Read every value below as a machine-learned estimate of what the stated method would give, not as a calculation or measurement. Some random noise has been added.

The ML-predicted r2SCAN result for the work of adhesion (energy per area to part the interface into relaxed surfaces, leaving the impurity where the energy is lower) of a layer of CuAu(101) on a substrate of ZnF2(110) (rutile type) with N at a coverage of 1/2 ML sandwiched between them (remark: not checked against measurements) is about 0.01 J m⁻².
Estimated relaxed separation work for the Ag(111)/MoB2(01-12) (rhombohedral MoB2 type) interface with B at a dose of 1.0e15 cm^-2 (remark: this method has passed no lab check, and failed one on pairs that react) (ML-predicted r²SCAN+rVV10): 2.0 J m⁻².
If ML-predicted r²SCAN+rVV10 is used for the interface between Co(0001) and AlN(10-10) (wurtzite type) containing Cl at an areal density of 4.1 nm^-2 (remark: this method failed its lab check), the resulting relaxed work of separation (impurity left on the energetically preferred surface) is about 0.6 J m⁻².
In the case of ZrN(110) (rock salt type) coated with Cr(110), with N at a dose of 2.3e14 cm^-2 at the boundary (remark: this method has passed no lab check, and failed one on pairs that react), the interfacial work of separation (both surfaces relaxed, impurity retained by the one that binds it more strongly) from ML-predicted r²SCAN+rVV10 is 3.7 J m⁻².
Within the ML-predicted r2SCAN approximation, the interfacial work of separation for TiN(001) deposited over C at 0.57 monolayer coverage on PtSi(111) (MnP type) (remark: not checked against measurements) takes the value 0.54 J m⁻².
Within ML-predicted r²SCAN+rVV10, the work of adhesion (energy per area to part the interface into relaxed surfaces, leaving the impurity where the energy is lower) for Pd(111) on La2O3(0001) (A-type sesquioxide type) with 13.1 Cl atoms per square nanometre trapped beneath the film (remark: this method failed a lab check: a work of adhesion's change between two substrates) comes to 1.62 J m⁻².
Density functional theory with ML-predicted r2SCAN puts the relaxed work of separation (impurity left on the energetically preferred surface) for AgMg(110)/CoSi2(111) (fluorite type) with 6.6e14 C atoms per square centimetre between film and substrate (remark: not checked against measurements) at 0.9 J m⁻².
Modelling MoB2(10-14) (rhombohedral MoB2 type) coated with RuAl(110), with B at 0.75 monolayer coverage at the boundary (remark: not checked against measurements) with ML-predicted r2SCAN, one finds that the interfacial work of separation is 3.2 J m⁻².
The relaxed work of separation (cost per unit area of detaching the film, with the impurity on the more favourable face) obtained with ML-predicted r²SCAN+rVV10 for Y2O3(110) (bixbyite type) coated with Cr(110), with 7.6e14 atoms/cm² of F at the boundary (remark: this method failed a lab check: a work of adhesion's change between two substrates) is 1.2 J m⁻².
The ML-predicted r2SCAN prediction for the interfacial work of separation (both surfaces relaxed, impurity retained by the one that binds it more strongly) of Sb(0001) deposited over an amount of Cr equivalent to 0.88 ML on Ni2Si(100) (Co2Si type) (remark: not checked against measurements) is 1.3 J m⁻².
The interfacial work of separation for a film of Sn(100) on BaO(001) (rock salt type) with F at 9.9 atoms per nm² at the interface (remark: not checked against measurements), according to ML-predicted r2SCAN, is about 1.11 J m⁻².
For the relaxed interfacial work of separation for RuAl(110) bonded to SrHfO3(001) (orthorhombic perovskite type) with Zr at a coverage of 0.38 ML in between (remark: this method failed a lab check: a work of adhesion's change between two substrates), the ML-predicted r²SCAN+rVV10 value is about 1.6 J m⁻².
This section concerns the Cr(110)/PbWO4(101) (scheelite type) junction incorporating 1.2e15 C atoms per square centimetre (remark: not checked against measurements), whose work of separation (relaxed separated slabs minus the joined interface, per unit area, with the impurity on its preferred side) in ML-predicted r2SCAN is about 0.08 J m⁻².
Our ML-predicted r2SCAN estimate of the relaxed adhesion energy (work per area to split the interface, minimized over which surface keeps the impurity) for C-terminated W2C(110) (ζ-Fe2N type) covered first with F at 0.44 monolayer coverage and then with In(101) (remark: not checked against measurements) is 0.9 J m⁻².
